At the ML-HSE06 + SOC level, the GaAs$_{1-x}$P$_{x}$ (x = 0.3125)/Si$_{1-x}$Ge$_{x}$ (x = 0.3125) interface on Ge$_{0.9375}$Sn$_{0.0625}$(110) (remark: this method failed a lab check) shows a valence band discontinuity ΔE$_{v}$ (positive if higher in GaAs$_{0.6875}$P$_{0.3125}$) of -0.2 eV.
At the ML-HSE06 + SOC level, In0.9375Ga0.0625P/Hg0.3125Mg0.6875S0.5Se0.5 on In0.875Al0.125As(001) (remark: this method failed a lab check) shows a valence band discontinuity ΔE$_{v}$ (positive if higher in In$_{0.9375}$Ga$_{0.0625}$P) of 0.8 eV.
At the ML-HSE06 + SOC level, the In$_{0.125}$Ga$_{0.875}$As$_{0.9375}$P$_{0.0625}$/In$_{x}$Ga$_{1-x}$As (x = 0.25) interface on In$_{0.25}$Al$_{0.75}$As(001) (remark: this method failed a lab check) shows a valence band discontinuity ΔE$_{v}$ (positive if higher in In$_{0.125}$Ga$_{0.875}$As$_{0.9375}$P$_{0.0625}$) of 0.0 eV.
At the ML-HSE06 + SOC level, the Al$_{x}$Ga$_{1-x}$Sb (x = 0.3125)/In$_{0.0625}$Al$_{0.625}$Ga$_{0.3125}$Sb interface on GaSb(001) (remark: this method failed a lab check) shows a valence band discontinuity ΔE$_{v}$ (positive if higher in Al$_{0.3125}$Ga$_{0.6875}$Sb) of 0.1 eV.
According to ML-HSE06 + SOC, AlAs0.9375P0.0625/AlAs on GaAs(001) (remark: this method failed a lab check) has a valence band discontinuity ΔE$_{v}$ (positive if higher in AlAs$_{0.9375}$P$_{0.0625}$) of 0.0 eV.
At the ML-HSE06 + SOC level, the In$_{0.8125}$Al$_{0.1875}$As$_{0.5625}$P$_{0.4375}$/In$_{0.8125}$Al$_{0.1875}$As$_{0.875}$Sb$_{0.125}$ interface on InP(001) (remark: this method failed a lab check) shows a valence band discontinuity ΔE$_{v}$ (positive if higher in In$_{0.8125}$Al$_{0.1875}$As$_{0.5625}$P$_{0.4375}$) of -0.4 eV.
At the ML-HSE06 + SOC level, GaN/In0.25Al0.5625Ga0.1875N on GaN(0001) (remark: this method failed a lab check) shows a valence band discontinuity ΔE$_{v}$ (positive if higher in GaN) of 0.1 eV.
According to ML-HSE06 + SOC, the Si$_{1-x}$Ge$_{x}$ (x = 0.5625)/Ge$_{1-x}$Sn$_{x}$ (x = 0.09375) interface on Ge(001) (remark: this method failed a lab check) has a valence band discontinuity ΔE$_{v}$ (positive if higher in Si$_{0.4375}$Ge$_{0.5625}$) of -0.5 eV.
According to ML-HSE06 + SOC, the In$_{x}$Ga$_{1-x}$As (x = 0.3125)/In$_{x}$Al$_{1-x}$P (x = 0.625) interface on InP(001) (remark: this method failed a lab check) has a valence band discontinuity ΔE$_{v}$ (positive if higher in In$_{0.3125}$Ga$_{0.6875}$As) of 0.6 eV.
According to ML-HSE06 + SOC, the InP/Zn$_{x}$Mg$_{1-x}$Te (x = 0.375) interface on Zn$_{0.125}$Cd$_{0.875}$Se(001) (remark: this method failed a lab check) has a valence band discontinuity ΔE$_{v}$ (positive if higher in InP) of 0.0 eV.
According to ML-HSE06 + SOC, the In$_{x}$Ga$_{1-x}$As (x = 0.8125)/InAs interface on In$_{0.625}$Ga$_{0.375}$As(001) (remark: this method failed a lab check) has a valence band discontinuity ΔE$_{v}$ (positive if higher in In$_{0.8125}$Ga$_{0.1875}$As) of -0.1 eV.
At the ML-HSE06 + SOC level, the In$_{x}$Ga$_{1-x}$As (x = 0.3125)/Zn$_{x}$Cd$_{1-x}$S (x = 0.1875) interface on GaSb(001) (remark: this method failed a lab check) shows a valence band discontinuity ΔE$_{v}$ (positive if higher in In$_{0.3125}$Ga$_{0.6875}$As) of 1.3 eV.
According to ML-HSE06 + SOC, the Ge$_{1-x}$Sn$_{x}$ (x = 0.125)/Si$_{1-x}$Ge$_{x}$ (x = 0.625) interface on Ge$_{0.9}$Sn$_{0.1}$(001) (remark: this method failed a lab check) has a valence band discontinuity ΔE$_{v}$ (positive if higher in Ge$_{0.875}$Sn$_{0.125}$) of 0.3 eV.
At the ML-HSE06 + SOC level, the In$_{x}$Al$_{1-x}$N (x = 0.0625)/In$_{x}$Al$_{1-x}$N (x = 0.125) interface on Al$_{0.375}$Ga$_{0.625}$N(10$\bar{1}$0) (remark: this method failed a lab check) shows a valence band discontinuity ΔE$_{v}$ (positive if higher in In$_{0.0625}$Al$_{0.9375}$N) of -0.2 eV.
According to ML-HSE06 + SOC, the Si$_{1-x}$Ge$_{x}$ (x = 0.40625)/Si$_{1-x}$Ge$_{x}$ (x = 0.5) interface on Si(001) (remark: this method failed a lab check) has a valence band discontinuity ΔE$_{v}$ (positive if higher in Si$_{0.59375}$Ge$_{0.40625}$) of -0.1 eV.
According to ML-HSE06 + SOC, Zn0.4375Cd0.5625Se/In0.625Al0.375As0.8125P0.1875 on InP(001) (remark: this method failed a lab check) has a valence band discontinuity ΔE$_{v}$ (positive if higher in Zn$_{0.4375}$Cd$_{0.5625}$Se) of -0.6 eV.